Estimated by a model fitted to DFT

formula, theory, work of separation [J/m²]
film of lanthanum indate (001) on strontium hafnate (001), surrogate r2SCAN+rVV10, 3.09